ScGaSiO₅ (space group Cc), V_O (q = 0), O-rich; ML-PBEsol; ΔE_f 4.72 eV
Ca2O(SeO4) (space group C2/m), (100) surface, from the bulk band edges; ML-r2SCAN; IP 6.46 eV